A fitted model's guesses for possibly hypothetical materials (not calculations)

ML-r2SCAN meta-GGA gives Ta2Ti2Co2Ni3 in C2 a ρ0 × λ of 21.5 ×10⁻¹⁶ Ω m².
ML-r2SCAN meta-GGA gives tetragonal LiSi₃BO₈ in P4̄, #81 (for T = 300 K) a phonon frequency below which 90% of the heat is carried of 265 cm^-1.
ML-r2SCAN meta-GGA gives orthorhombic Pd₂Rh₉Ir in Fmmm, #69 a CIELAB lightness L* of 92.4.
ML-r²SCAN + SOC predicts that monoclinic TlCuSiTe₄ in P2₁/m, #11 has a r2SCAN+SOC band gap of 0.38 eV.